Read every value below as a machine-learned estimate of what the stated method would give, not as a calculation or measurement. Some random noise has been added.

In this work, the energy of segregation (dopant at the optimal interface site minus dopant in the semiconductor) for B at an interstitial site at the interface of ZrMo2 on SiGe(110) (remark: an idealized interface) at the ML-predicted r2SCAN meta-GGA level is about -3.67 eV.
The ML-predicted r2SCAN meta-GGA result for the solute segregation energy (energy with the dopant at its preferred interface site less that with it in the semiconductor) of the HfRh/Si(111) heterointerface hosting substitutional Be (remark: an idealized interface) is -2.3 eV.
The interfacial dopant segregation energy that ML-predicted r2SCAN meta-GGA assigns to substitutional P on the Si site at the boundary between Si(110) and a film of Sc3In (relaxed from COD 2310365) (remark: an idealized interface) is -0.8 eV.
With ML-predicted r2SCAN meta-GGA, the interface segregation energy for one Hf atom in an interstitial position at the interface of Si(001) with an overlayer of Mo (remark: an idealized interface) is about -2.6 eV.
As for an interface between ScNiSi and Si(001) containing one Hf atom in an interstitial position (remark: an idealized interface), the segregation energy per atom (most stable interface position minus a position inside the semiconductor) with ML-predicted r2SCAN meta-GGA comes out at -1.50 eV.
With the ML-predicted r2SCAN meta-GGA functional, the interfacial dopant segregation energy for a single Zn interstitial at an interface site in the Li/SiGe(110) stack (remark: an idealized interface) works out to -1.95 eV.
We report the ML-predicted r2SCAN meta-GGA bulk-to-interface transfer energy (dopant energy at the best interface site minus that in the semiconductor) for the Mg_Si substitutional defect at the plane of contact between Ti3Au and Si(001) (remark: an idealized interface) as -2.6 eV.
Within the ML-predicted r2SCAN meta-GGA approximation, the segregation energy (best interface site versus semiconductor bulk, negative values favour pile-up) for Mg occupying one Si site at the interface between Yb (fcc) and Si(110) (remark: an idealized interface) takes the value about -3.08 eV.
Method: ML-predicted r2SCAN meta-GGA; property: segregation energy (dopant energy at the best interface site minus that inside the semiconductor); structure: a substitutional Sb atom at the plane of contact between AuCu and Si(001) (remark: an idealized interface); value: -0.9 eV.
Turning to the ScRh3/Si(001) interface with Te on the Si sublattice (remark: an idealized interface), the ML-predicted r2SCAN meta-GGA best-site segregation energy (interface minus semiconductor interior) amounts to -1.41 eV.
Checked the ML-predicted r2SCAN meta-GGA minimum segregation energy (interface minus semiconductor interior, at the most favourable site) for the Zn_Si substitutional defect where Ni2Ge meets Si(110) (remark: an idealized interface) and got about -1.8 eV.
